# ML estimates for possibly hypothetical materials (not first-principles results)

ErZn3HgRh in F-43m was studied in ML-r2SCAN, where its reflectance (450 nm) equals 56 %.

Within ML-r2SCAN, monoclinic SbTa4Al in C2/m is found to have a reflectance (450 nm) of 51 %.

Within ML-r2SCAN, hexagonal V4AlSnN2 in P-6m2 is found to have a reflectance (450 nm) of 49 %.

monoclinic Ti3Ni5P4 in Pm was studied in ML-r2SCAN, where its reflectance (450 nm) equals 49 %.